Properties predicted by machine learning for possibly hypothetical materials.

1. CrLa2CaO6 (space group P-1): ML-r2SCAN+U and HSE06 total infrared intensity 10809 km/mol